Formula & Symmetry & Method & Remark & r²SCAN energy gap without spin-orbit interaction [eV] \\
\hline
Cd₃Zr₄Li₄F₂₆ & Cm & ML-r2SCAN & - & 6.4 \\
BiCaSe₂F & P4/nmm & ML-r2SCAN & - & 0.8 \\
C₆Be₈ScN₄O₃ & P-1 & ML-r2SCAN & - & 0.9 \\
Bi2TiO5 & Cmcm & ML-r2SCAN & - & 2.2 \\
Cs2SnBr2Cl2F2 & I4/mmm & ML-r2SCAN & - & 3.2 \\
BaSrSe3O8 & Amm2 & ML-r2SCAN & - & 3.7 \\
Cs5NaO2Se & P4/mmm & ML-r2SCAN & - & 1.1 \\
Sc7FeO12 & P-1 & ML-r2SCAN & - & 2.3 \\
ScAgS₂ & P2/m & ML-r2SCAN & - & 1.5 \\
ZrNaK₂OF₅ & I4mm & ML-r2SCAN & - & 5.6 \\
CdHgRb₂F₆ & Fm-3m & ML-r2SCAN & - & 2.3 \\
Nd₄La₄Se₃S₃O₈ & P-1 & ML-r2SCAN & 4f levels left out & 1.6 \\
TiCs₂I₂Cl₄ & P321 & ML-r2SCAN & - & 1.5 \\
CaB₆Te₁₀ & P23 & ML-r2SCAN & - & 1.8 \\
RbCsSiSe₂S & Pca2₁ & ML-r2SCAN & - & 3.1 \\
Al₂K₂Sb₃ & P2₁/c & ML-r2SCAN & - & 1.2 \\